Estimates, from a fitted model

For each compound: ML-estimated shear modulus [GPa]; ML-estimated formation enthalpy [eV/atom]; ML-estimated Debye temperature [K]; ML-estimated melting point [K]; ML-estimated indentation hardness [gigapascals]
Ti2.94Zr0.06Co5B2: 121 -0.54 569 1801 17.1
CdEu<sub>2</sub>Sb<sub>2</sub>: 24.5 -0.97 190 1366 2.30
IrMoO<sub>4</sub>: 91 -1.44 446 1594 13.4
PdSiMo: 93 -0.48 408 1805 8.7
MoTe1.84Gd0.16: 30.6 -0.49 209 1477 3.10
Te<sub>0.25</sub>Se<sub>0.75</sub>F<sub>4</sub>: 7.9 -1.79 186 359 1.35
As<sub>7.84</sub>P<sub>0.16</sub>S<sub>8.1</sub>: 7.2 -0.16 169 576 0.60
TaBS<sub>4</sub>: 26.6 -0.82 280 1323 4.71
Y<sub>2</sub>KB<sub>3</sub>H<sub>12</sub>: 17.4 -0.46 400 984 3.01
Cs2CdO2: 12.8 -1.34 169 952 1.77
Zn<sub>0.94</sub>Co<sub>0.06</sub>O: 44.6 -1.77 421 1926 5.1
Sn<sub>3</sub>Ni<sub>3</sub>YGd<sub>3</sub>: 41.9 -0.70 268 1529 3.78
ZrFe (Pm-3m): 68 -0.18 401 1821 4.75
Ca<sub>0.98</sub>Sr<sub>0.02</sub>CO<sub>3</sub>: 34.0 -2.53 493 1341 2.60
Mg<sub>2</sub>Ga<sub>0.02</sub>Si<sub>0.49</sub>Sn<sub>0.48</sub>Bi<sub>0.01</sub>: 39.1 -0.24 426 1168 4.11
Al<sub>2</sub>Ge<sub>3</sub>Zn<sub>3</sub>O<sub>12</sub> (No. 230): 82 -2.35 588 1767 13.4
Sc<sub>2.35</sub>Ni<sub>2</sub>N<sub>0.65</sub>: 51 -0.82 389 1553 7.3
Se<sub>4</sub>As<sub>2</sub>O<sub>13</sub> (No. 14): 24.1 -1.05 308 735 3.77
Rh<sub>2</sub>BeSe<sub>4</sub>: 38.8 -0.60 267 1424 4.58
Ni0.5056Co5.8144S0.8W0.88: 92 -0.12 423 1518 6.3
CrSi<sub>0.95</sub>Ge<sub>0.05</sub>Te<sub>3</sub>: 19.2 -0.31 224 1092 2.28
NbAlAu2: 35.5 -0.34 178 1485 3.45
Mo<sub>2</sub>Ta<sub>5</sub>Mg<sub>3</sub>: 63 -0.01 275 1705 4.47
AgCdF3: 20.6 -1.87 249 964 1.25
Y<sub>0.09</sub>Ti<sub>2.91</sub>Al<sub>1.1</sub>C<sub>1.8</sub>: 120 -0.81 720 2307 7.2
K<sub>6</sub>N<sub>4</sub>Zn: 11.7 -0.19 245 785 1.63
ScNi<sub>2</sub>Sb<sub>2</sub>Rh (No. 31): 54 -0.67 302 1422 5.9
Ca<sub>5</sub>As<sub>4</sub>: 28.8 -1.25 296 1810 3.04
AgH<sub>5</sub>C<sub>2</sub>Se: 6.7 0.00 205 433 1.18
CuCoTi: 64 -0.22 404 1293 4.90
Ba<sub>0.92</sub>Ni<sub>4</sub>Sb<sub>6.43</sub>Sn<sub>5.57</sub>: 45.5 -0.33 269 1077 5.2
AlCu<sub>6</sub>GeC<sub>4</sub> (No. 194): 49.4 0.32 356 1158 6.0